# Values estimated by a neural network for known or invented materials (not simulated directly)

[ML-r2SCAN] a-SiO2/(Ba,Tm)Ox/a-HfO2 (Ba:Tm = 50:50 in the interlayer) (remark: a learned potential made the glass; this method failed a lab check; the HfO2 is largely crystalline): threshold shift = -0.888 V
[ML-r2SCAN] a-SiO2/(Eu,P)Ox/a-HfO2 (Eu:P = 75:25 in the interlayer) (remark: a learned potential made the glass; this method failed a lab check; the HfO2 is largely crystalline): threshold shift = -0.417 V
[ML-r2SCAN] a-SiO2/(Na,Dy)Ox/a-HfO2 (Na:Dy = 75:25 in the interlayer) (remark: a learned potential made the glass; this method failed a lab check; the HfO2 is largely crystalline): threshold shift = -1.351 V
[ML-r2SCAN] amorphous SiO2/HfO2 with an oxide layer of 75% P and 25% C (remark: a learned potential made the glass; this method failed a lab check; the HfO2 is largely crystalline): threshold shift = -0.558 V